Properties predicted by machine learning for known or invented materials (not first-principles results).

I41/amd WB(001) on Fm-3m PbSe(100) | ML-r2SCAN+rVV10 (remark: this method failed a lab check) | separation work 1.24 J/m²
rhombohedral Mg4Se3O [R3m, rhombohedral], calculated at 300 K | ML-r2SCAN+rVV10 | lattice contribution to thermal conductivity in the isotopically pure limit 10.9 W/mK
Ba0.5Sr0.5Zr0.25Sn0.75O3–AgNb0.25Sb0.75O3 heterointerface, strained to LaAl0.25In0.75O3 (001) | an ML model of a dielectric-dependent hybrid + spin-orbit coupling (remark: this method failed a lab check) | band offset CBM(AgNb0.25Sb0.75O3) − CBM(Ba0.5Sr0.5Zr0.25Sn0.75O3) -2.16 eV
Si0.65Ti0.19La0.08Mg0.08Ox glass | ML-r2SCAN meta-GGA (remark: a learned potential made the glass) | estimated band gap (tail states included) 3.24 eV
monoclinic ordered MgGeAs1.5P0.5 (100) [C2, monoclinic], from the bulk band edges | ML-r2SCAN+rVV10 | IP 5.37 eV
orthorhombic Sr2BN2I (101) [Pnma, orthorhombic], from the bulk band edges | ML-HSE06 hybrid DFT | IP 4.57 eV
a-Al0.9Zr0.1O1.13N0.28 on top of 4H-SiC | ML-r2SCAN with hybrid band edges (remark: a learned potential made the glass; this method failed a lab check) | conduction band offset (CBO, barrier for electrons) 0.83 eV
tetragonal NaAcO2 [I41/amd, tetragonal] | ML-r2SCAN meta-GGA | estimated electronic band gap 3.04 eV